Q: What does ML-r2SCAN give for tetragonal HfZn2Co2Mo7 (P4/mmm)?
A: The speed of sound (longitudinal) is 5.64 km/s.

Q: What does ML-r2SCAN give for monoclinic Y4Rh2SnGe4 (C2/m)?
A: The speed of sound (longitudinal) is 4.96 km/s.

Task: estimate the ML-r2SCAN result for triclinic Na2Mo3Te4 (P-1).
Answer: speed of sound (longitudinal) 3.10 km/s

Q: What does ML-r2SCAN give for Sr8Mg3AlSn10Pt2 (P-1)?
A: The speed of sound (longitudinal) is 3.74 km/s.

Q: What does ML-r2SCAN give for rhombohedral Zr2ScTa2WC6 (R-3m)?
A: The speed of sound (longitudinal) is 7.42 km/s.

Task: estimate the ML-r2SCAN result for orthorhombic CaNdAlO4 (Pnma).
Answer: speed of sound (longitudinal) 6.61 km/s

Q: What does ML-r2SCAN give for orthorhombic CaCoLu2Si (Imm2)?
A: The speed of sound (longitudinal) is 3.95 km/s.

Task: estimate the ML-r2SCAN result for La2Y5In3Ni2Rh4 (Pmm2).
Answer: speed of sound (longitudinal) 4.08 km/s

Task: estimate the ML-r2SCAN result for hexagonal Tb2Mn3Cu9As7 (P-6).
Answer: speed of sound (longitudinal) 4.60 km/s

Q: What does ML-r2SCAN give for monoclinic La2Pd3AgGa4 (P2/m)?
A: The speed of sound (longitudinal) is 3.90 km/s.

Task: estimate the ML-r2SCAN result for orthorhombic La2RuSn4 (Amm2).
Answer: speed of sound (longitudinal) 3.82 km/s

Q: What does ML-r2SCAN give for MnCrGe2 (P63/mmc)?
A: The speed of sound (longitudinal) is 4.92 km/s.

Q: What does ML-r2SCAN give for CsSiOF3 (P21/c)?
A: The speed of sound (longitudinal) is 3.06 km/s.

Task: estimate the ML-r2SCAN result for monoclinic HfMgTc2Ge4 (Pm).
Answer: speed of sound (longitudinal) 5.21 km/s

Q: What does ML-r2SCAN give for triclinic SrBi2B4O10 (P-1)?
A: The speed of sound (longitudinal) is 4.31 km/s.

Q: What does ML-r2SCAN give for Li4Ca4Al6Ge3O21 (Cc)?
A: The speed of sound (longitudinal) is 6.92 km/s.